1. AlAs0.8125P0.1875/Al0.625Ga0.375As on ZnTe(001): ML-HSE06 + SOC (remark: this method failed a lab check) hole barrier from the first layer into the second -0.22 eV
2. orthorhombic ordered W0.5Mo0.5Se2 [Cmm2], tungsten-site nickel (Ni_W): ML-r2SCAN+rVV10 with HSE06 band edges (remark: further charges may be stable) transition level above valence band (+1/0) 0.21 eV
3. BaPd(010) (Cmcm)/Cs2PbCl6(110) (Fm-3m), fit 2: ML-r2SCAN+rVV10 with HSE06 band edges (remark: this method failed a lab check) electron barrier -0.16 eV
4. (110) orthorhombic LaMgBi2 surface [Pbcm]: ML-r2SCAN+rVV10 work function 4.01 eV
5. SrPd2(111) (Fd-3m)/Cu2MgSiSe4(010) (Pmn21): ML-r2SCAN+rVV10 with HSE06 band edges (remark: this method failed a lab check) electron barrier 0.69 eV
6. a-In0.48Al0.2Zn0.17Mg0.15O1.34: ML-r2SCAN (remark: a learned potential made the glass) static dielectric constant 13.2
7. tetragonal MnSnSb2 [I-42d]: ML-r2SCAN+rVV10 bulk modulus 43.8 GPa
8. rhombohedral CaSc3Rh8 [R3m]: ML-r2SCAN shear modulus 70 GPa
9. Ba2LaInCo4O9 [P-1]: ML-r2SCAN (remark: without LO-TO splitting) highest zone-center phonon frequency 653 cm⁻¹
10. Ni3Sc gate on amorphous Al2O3: ML-r2SCAN (remark: a learned potential made the glass; this method failed a lab check) effective work function 3.97 eV
11. cubic Ag2LiIrF6 [Fm-3m]: ML-r2SCAN hole mass 7.8 m_e
12. Sn3TePbS2O [R3m], (11-20) surface: ML-r2SCAN+rVV10 ionization potential 4.61 eV
13. monoclinic AgIBr2 [C2/m]: ML-r2SCAN+rVV10 hole mass 0.93 m_e
14. triclinic barium hexafluoroantimonate [P-1]: ML-r2SCAN+rVV10 hole mass 23.9 m_e
15. hexagonal TiCrGaN4 [P63/mmc]: ML-r2SCAN shear modulus 126 GPa
16. tetragonal Zr2O2SeS [P4mm]: ML-r2SCAN+rVV10 mean electron effective mass 0.42 electron masses